Machine-learning estimates for known or invented materials (not first-principles results):

Q: What does an ML model of the study of adsorption in HSE06 (starting from r2SCAN's structures) give for the (211) C₈H₁₁BO₄ surface (P-1)?
A: The ΔE_F* (HSE06) is 0.9 eV.

Q: What does an ML model of the study of adsorption in HSE06 (starting from r2SCAN+rVV10's structures) give for the (20-1) Sn₅C surface (P2/m)?
A: The ΔE_ads(CO) at the HSE06 level is -0.2 eV.

Task: estimate the ML-r2SCAN meta-GGA result for the (0001) surface of Hf2Mn3Ni (R-3m).
Answer: CO adsorption energy (r2SCAN) -2.7 eV

Q: What does an ML model of the study of adsorption in HSE06 (starting from r2SCAN's structures) give for the (100) V₄Sc₂AgKO₁₄ surface (P2₁)?
A: The ΔE_ads(OH) at the HSE06 level is 1.6 eV.

Task: estimate the ML model of the study of adsorption in HSE06+D4 (starting from r2SCAN's structures) result for the (0001) Zr₃SiAuC surface (R-3m).
Answer: energy change on oxygen adsorption using the HSE06 hybrid functional with Grimme's D4 dispersion -2.1 eV

Task: estimate the ML-RPBE result for the (11-2) O₇Ag₃ surface (C2/m).
Answer: CO adsorption energy (RPBE) -0.5 eV

Task: estimate the ML model of the study of adsorption in HSE06 (starting from r2SCAN's structures) result for the (100) surface of C2H13B11KNO (C2/m).
Answer: ΔE_H* (HSE06) 1.0 eV

Task: estimate the ML model of the study of adsorption in HSE06 (starting from r2SCAN+rVV10's structures) result for the (010) GeIrO₄ surface (Cmmm).
Answer: ΔE_O* (HSE06) 3.6 eV

Task: estimate the ML-RPBE result for the (100) Tl₄Ba₃O₉ surface (P-1).
Answer: RPBE ΔE_ads(*H) -1.2 eV

Q: What does an ML model of the study of adsorption in HSE06+D4 (starting from r2SCAN+rVV10's structures) give for the (10-17) CuTe₂ surface (R-3m)?
A: The energy change on oxygen adsorption using the HSE06 hybrid functional with Grimme's D4 dispersion is 1.9 eV.

Q: What does an ML model of the study of adsorption in HSE06 (starting from r2SCAN's structures) give for the (111) Pt₂Sc₄N surface (Fd-3m)?
A: The ΔE_ads(CO) at the HSE06 level is -2.5 eV.

Task: estimate the ML-RPBE result for the (0001) Al₃RhSc₂ surface (R-3m).
Answer: CO adsorption energy (RPBE) -1.5 eV

Task: estimate the ML-RPBE result for the (111) Ru₂₀V₃B₆ surface (Fm-3m).
Answer: OH adsorption energy (RPBE) -0.5 eV

Task: estimate the ML-RPBE result for the (001) GaFe₅B₂ surface (I4/mcm).
Answer: CO adsorption energy (RPBE) -1.4 eV

Q: What does ML-r2SCAN meta-GGA give for the (110) PuEuF₆ surface (Fm-3m)?
A: The ΔE_Cl* (r2SCAN) is -0.8 eV.

Task: estimate the ML-RPBE result for the (0001) Ni₃S₄ surface (R-3m).
Answer: RPBE ΔE_ads(*H) 0.1 eV

Task: estimate the ML-RPBE result for the (13-3) ZnMg₂S₃ surface (Cc).
Answer: COOH adsorption energy (RPBE) 0.7 eV

Q: What does ML-RPBE give for the (100) ordered InAs₀.₇₅P₀.₂₅ surface (P-43m)?
A: The RPBE ΔE_ads(*Cl) is -0.5 eV.

Task: estimate the ML model of the study of adsorption in HSE06+D4 (starting from r2SCAN's structures) result for the (010) Pd₂ZrMg₂ surface (Cmmm).
Answer: energy change on hydrogen adsorption using the HSE06 hybrid functional with Grimme's D4 dispersion -0.4 eV

Q: What does ML-RPBE give for the (301) surface of LaAu4In2 (I4/mmm)?
A: The OOH adsorption energy (RPBE) is 2.8 eV.

Task: estimate the ML-RPBE result for the (113) Fe₁₅Ti₁₀Si₃Ge₁₁ surface (P4/mmm).
Answer: RPBE ΔE_ads(*H) -0.9 eV

Q: What does ML-r2SCAN meta-GGA give for the (121) CoGa₇O₁₂ surface (P-1)?
A: The ΔE_O* (r2SCAN) is 2.8 eV.

Task: estimate the ML-r2SCAN meta-GGA result for the (01-18) surface of Y2CrCo3 (R-3m).
Answer: ΔE_H* (r2SCAN) -1.0 eV

Q: What does ML-r2SCAN meta-GGA give for the (110) CuMo surface (Pm-3m)?
A: The ΔE_S* (r2SCAN) is -2.7 eV.